Estimates, from a fitted model

# ML-estimated band gap energy [electronvolts]; ML-estimated formation enthalpy [eV per atom]
Sr₃BiP₃O₁₁.₇₆As₀.₂₄: 3.85, -2.8
triclinic BiMnV₀.₉Sc₀.₁O₅ (P-1): 1.83, -2.1
Tm₀.₀₃Yb₀.₉₇VO₄: 3.80, -3.1
CaI₂O₈: 3.45, -0.9
RbYHf₂O₆: 5.36, -3.6
MgSb: 0.73, -0.37
OPtTl: 0.62, -0.51
ScSeBr: 2.41, -1.9
Sr2ZnSe3: 2.80, -1.8
FeSiN2: 2.00, -0.78
TiSe₃: 0.53, -1.0
Cu₀.₁₈Li₀.₈₂InTe₂: 1.30, -0.62
PdCd₂La₂Rb₈Cl₂₀: 2.66, -2.1
Pb₂I₂Se₃O₁₃: 3.87, -0.9